Output of a DFT surrogate for real and hypothetical materials (not calculations):

With ML-r2SCAN with spin–orbit coupling, we obtain for NbO₄Sb (P1̄, triclinic) a spin-splitting energy ΔE (VB) of 0.00 meV.

With ML-r2SCAN with spin–orbit coupling, we obtain for AsIrS (Pca2₁, orthorhombic) a spin-splitting energy ΔE (VB) of 76.10 meV.

Calculations on Ag₂KP₂Rb₃ (Pm, monoclinic) with ML-r2SCAN with spin–orbit coupling yield a spin-splitting energy ΔE (VB) of 0.10 meV.

Calculations on Al₂InO₆Y (P2₁/c, monoclinic) with ML-r2SCAN with spin–orbit coupling yield a spin-splitting energy ΔE (VB) of 0.00 meV.

With ML-r2SCAN with spin–orbit coupling, we obtain for LiAu2PS4 (I222) a spin-splitting energy ΔE (VB) of 16.30 meV.

With ML-r2SCAN with spin–orbit coupling, we obtain for cadmium(II) sulfate (F4̄3m, cubic) a spin-splitting energy ΔE (VB) of 0.00 meV.

With ML-r2SCAN with spin–orbit coupling, we obtain for Ga₂O₃SZn (P1, triclinic) a spin-splitting energy ΔE (VB) of 0.09 meV.

With ML-r2SCAN with spin–orbit coupling, we obtain for AlBr₇S (Pc, monoclinic) a spin-splitting energy ΔE (VB) of 28.68 meV.

With ML-r2SCAN with spin–orbit coupling, we obtain for F₆HRbSn (C2, monoclinic) a spin-splitting energy ΔE (VB) of 3.83 meV.

Calculations on LiNaO₆V₂ (C2/c, monoclinic) with ML-r2SCAN with spin–orbit coupling yield a spin-splitting energy ΔE (VB) of 0.00 meV.

With ML-r2SCAN with spin–orbit coupling, we obtain for Ca₂Li₃NbS₆ (C2/m, monoclinic) a spin-splitting energy ΔE (VB) of 0.00 meV.

Calculations on AgBaGeLiS₄ (I4̄, tetragonal) with ML-r2SCAN with spin–orbit coupling yield a spin-splitting energy ΔE (VB) of 0.00 meV.

With ML-r2SCAN with spin–orbit coupling, we obtain for Tl5Cu3(As2Te6)2 (C2/c) a spin-splitting energy ΔE (VB) of 0.00 meV.

Calculations on Li2ThTe3 (C2/m) with ML-r2SCAN with spin–orbit coupling yield a spin-splitting energy ΔE (VB) of 0.00 meV.

With ML-r2SCAN with spin–orbit coupling, we obtain for SiH2BrF (P21) a spin-splitting energy ΔE (VB) of 5.73 meV.

Calculations on As₂CaCsIn (C2/m, monoclinic) with ML-r2SCAN with spin–orbit coupling yield a spin-splitting energy ΔE (VB) of 0.00 meV.

With ML-r2SCAN with spin–orbit coupling, we obtain for O₃RaS (P1, triclinic) a spin-splitting energy ΔE (VB) of 0.53 meV.

With ML-r2SCAN with spin–orbit coupling, we obtain for F₆HfHg (R3̄, rhombohedral) a spin-splitting energy ΔE (VB) of 0.00 meV.

Calculations on GaN₆P₃ (Fdd2, orthorhombic) with ML-r2SCAN with spin–orbit coupling yield a spin-splitting energy ΔE (VB) of 0.04 meV.

Calculations on Al₂Ba₆In₂Np₃O₂₀ (P1̄, triclinic) with ML-r2SCAN with spin–orbit coupling yield a spin-splitting energy ΔE (VB) of 0.00 meV.

Calculations on CaCl₈K₃Na₃ (R3̄m, rhombohedral) with ML-r2SCAN with spin–orbit coupling yield a spin-splitting energy ΔE (VB) of 0.00 meV.

Calculations on Y9Sc3In4Br16O16 (P212121) with ML-r2SCAN with spin–orbit coupling yield a spin-splitting energy ΔE (VB) of 0.06 meV.

Calculations on C3H5KO4 (P21/c) with ML-r2SCAN with spin–orbit coupling yield a spin-splitting energy ΔE (VB) of 0.00 meV.

Calculations on MoO₆Y₂ (P3̄m1, trigonal) with ML-r2SCAN with spin–orbit coupling yield a spin-splitting energy ΔE (VB) of 0.00 meV.

With ML-r2SCAN with spin–orbit coupling, we obtain for F₁₂Ga₃K₂Na (R3̄m, rhombohedral) a spin-splitting energy ΔE (VB) of 0.00 meV.

Calculations on AcLaRb₂S₄ (P2/m, monoclinic) with ML-r2SCAN with spin–orbit coupling yield a spin-splitting energy ΔE (VB) of 0.00 meV.

With ML-r2SCAN with spin–orbit coupling, we obtain for La₂O₆SrTi (R3, rhombohedral) a spin-splitting energy ΔE (VB) of 6.30 meV.

Calculations on Ba₆Br₂ClN₃ (P3̄m1, trigonal) with ML-r2SCAN with spin–orbit coupling yield a spin-splitting energy ΔE (VB) of 0.00 meV.

Calculations on H₉C₄₀NO₃F₂₇ (C2/c, monoclinic) with ML-r2SCAN with spin–orbit coupling yield a spin-splitting energy ΔE (VB) of 0.00 meV.

With ML-r2SCAN with spin–orbit coupling, we obtain for C₁₂CaCl₁₄N₈ (P2₁/c, monoclinic) a spin-splitting energy ΔE (VB) of 0.00 meV.

Calculations on Sr5GeP2 (Pnma) with ML-r2SCAN with spin–orbit coupling yield a spin-splitting energy ΔE (VB) of 0.00 meV.

Calculations on AlAs₂K₃ (Ibam, orthorhombic) with ML-r2SCAN with spin–orbit coupling yield a spin-splitting energy ΔE (VB) of 0.00 meV.